Approximate values from a learned model for materials that may not exist (not simulated directly).

We ran ML-r2SCAN on B and Pt on each other's sites in Mg2Pt6B [Fm-3m] (charge: 0) and found that its energy to exchange two nearby atoms is 3.58 eV.